Lu6Y4Te15 (space group C2/m), (110) surface by ML-r2SCAN => ionization potential 5.39 eV
MgZr2MnCuO8 (space group R-3), (10-17) surface by ML-r2SCAN => ionization potential 6.09 eV
Be3W8Se16 (space group P-3m1), (0001) surface by ML-r²SCAN+rVV10 => ionization potential 5.06 eV
SrZnTi$_{2}$O$_{6}$ (space group C2/c), (110) facet by ML-r2SCAN => ionization potential 6.58 eV
CrCuSe$_{2}$ (space group Pnma), (101) facet by ML-r2SCAN => ionization potential 4.97 eV
RbLaS4(001) slab (space group #125) by ML-r²SCAN+rVV10 => ionization potential 1.53 eV
SrMnOSe (space group P6$_{3}$mc), (10$\bar{1}$0) facet by ML-r²SCAN+rVV10 => ionization potential 4.56 eV
KNaTa$_{2}$O$_{6}$ (space group Fm$\bar{3}$m), (100) facet by ML-r2SCAN => ionization potential 4.96 eV
La$_{2}$YO$_{3}$IF$_{2}$ (space group P$\bar{3}$m1), (0001) facet by ML-r²SCAN+rVV10 => ionization potential 6.38 eV
MgBe$_{2}$Se$_{3}$ (space group Cmc2$_{1}$), (110) facet by ML-r2SCAN => ionization potential 6.50 eV
TlSiNbO$_{6}$ (space group P4$_{2}$nm), (110) facet by ML-r2SCAN => ionization potential 7.45 eV
BaCoGeS$_{4}$ (space group Cmcm), (010) facet by ML-r²SCAN+rVV10 => ionization potential 5.37 eV
Dy$_{7}$Ga$_{3}$Te$_{10}$As$_{7}$P (space group P2$_{1}$/c), (100) facet by ML-r2SCAN (remark: 4f levels left out) => ionization potential 4.93 eV
YIn$_{3}$N$_{4}$ (space group P2/c), (010) facet by ML-r2SCAN => ionization potential 4.30 eV
BaPtSi$_{4}$O$_{10}$ (space group P4/ncc), (001) facet by ML-r2SCAN => ionization potential 3.25 eV
LiAc2AgO4 (space group P-1), (001) surface by ML-r2SCAN => ionization potential 4.30 eV
C$_{18}$H$_{15}$Cl$_{2}$N$_{3}$O$_{2}$ (space group P$\bar{1}$), (100) facet by ML-r²SCAN+rVV10 => ionization potential 5.34 eV
TlMn3AuTe4 (space group Ima2), (110) surface by ML-r²SCAN+rVV10 => ionization potential 5.10 eV
ZnFe$_{2}$S$_{4}$ (space group Ama2), (010) facet by ML-r²SCAN+rVV10 => ionization potential 6.20 eV
lanthanum metaborate (space group C2/c), (100) facet by ML-r²SCAN+rVV10 => ionization potential 6.72 eV
Na$_{2}$Pb$_{3}$Se$_{4}$ (space group Amm2), (100) facet by ML-r²SCAN+rVV10 => ionization potential 4.54 eV
CaS$_{2}$O$_{3}$·6H$_{2}$O (space group P$\bar{1}$), (100) facet by ML-r²SCAN+rVV10 => ionization potential 5.94 eV
Sn$_{4}$SiSe$_{6}$ (space group Cc), (101) facet by ML-r2SCAN => ionization potential 5.13 eV
V$_{2}$CrO$_{8}$ (space group Cmm2), (110) facet by ML-r²SCAN+rVV10 => ionization potential 8.06 eV